Predictions of a model fitted to DFT for real and hypothetical materials (not simulated directly)

formula & space group & system & functional & remark & result \\
\hline
GeMnO5Si & Pnnm & - & ML-r2SCAN+U and HSE06 & - & εs 8.0 \\
O5Pr2Ti(401) & Cmc2_1 & - & ML-DFT-r2SCAN & - & specific surface energy 0.93 J m-2 \\
non-crystalline 48.4TiO2-44.1HfO2-7.5B2O3 (mol%) & - & - & ML-DFT-r2SCAN & a learned potential made the glass & εs 20.3 \\
InPdSb & Ima2 & - & ML-r2SCAN+rVV10 & - & bulk elastic modulus 94 GPa \\
1L-PtS2 in contact with Nb2CS2 & - & - & ML-r2SCAN+rVV10 & - & work per unit area to rigidly separate the interface 0.29 J m-2 \\
V2C/GaP(001) metal-semiconductor junction & - & - & ML-DFT-r2SCAN & - & interface energy per unit area 1.18 J m-2 \\
InMg on amorphous SiO2 & - & - & ML-DFT-r2SCAN & a learned potential made the glass & unrelaxed Wad 0.68 J m-2 \\
CaTm2Te4 & P2/m & La on Tm's site, in the growth that favours it most & ML-r2SCAN+rVV10 with HSE06 band edges & further charges may be stable & formation energy (EF = Eg/2) 0.22 eV \\
Ti2MoWO10 & Cc & - & ML-r2SCAN+rVV10 & - & modulus of rigidity (G) 51 GPa \\
SrGeO2 & P1 & - & ML-DFT-r2SCAN & - & formation energy from the elements -2.26 eV/atom \\
Ag3F6Rh & P2_1/c & Rh-on-F antisite defect & ML-DFT-HSE06 & further charges may be stable & acceptor level (1−/0) above Ev 1.90 eV \\
C6H16Cl2GeN8 & C2/c & - & ML-DFT-HSE06 & - & estimated bandgap 5.25 eV \\
SrZn2O3 & Immm & La on Zn's site & ML-DFT-HSE06 & further charges may be stable & donor level (0/1+) above Ev 3.01 eV \\
Ir5Nb4Ta(100) & P4/mmm & - & ML-DFT-r2SCAN & - & WF 4.20 eV \\
InAlAs (In fraction 0.4375)/In0.9375Ga0.0625As0.5625P0.4375 heterojunction (substrate: GaSb(001)) & - & - & ML-HSE06 + spin-orbit coupling & this method failed a lab check & VBM of In0.4375Al0.5625As relative to In0.9375Ga0.0625As0.5625P0.4375 -0.03 eV \\
CLa3Te & P2_1/m & Te interstitial migration, path: the easiest & ML-r2SCAN on a learned potential's paths & - & diffusion energy barrier 0.87 eV \\
AlPd2Y6 & Cmcm & - & ML-DFT-r2SCAN & - & estimated bandgap 0.00 eV \\
SeSn2Te(112) & P2_1/m & from the bulk band edges & ML-DFT-HSE06 & - & valence band maximum below the vacuum level 4.61 eV \\
Ce(CN2)F & Cmcm & - & ML-DFT-r2SCAN & - & electronic dielectric constant 4.28 \\
As24BeGe16MnP8Zn14 & P1 & - & ML-DFT-r2SCAN & - & formation energy from the elements -0.23 eV/atom \\
SrTiO3(100) on AlNbO4(001) & - & - & ML-r2SCAN+rVV10 with HSE06 band edges & - & VBM of SrTiO3 relative to AlNbO4 0.93 eV \\
PtTe on GaN(000-1) & - & - & ML-r2SCAN with HSE06 band edges & this method failed a lab check & electron injection barrier 2.03 eV \\
F6OSiTi & R3m & - & ML-r2SCAN+rVV10 & - & effective hole mass 9.9 m_e \\
Ca7MoNi12O32 & P1 & Ca vacancy hopping, ion charge: 3, path: the easiest & ML-r2SCAN+U on a learned potential's paths & - & diffusion energy barrier 1.21 eV \\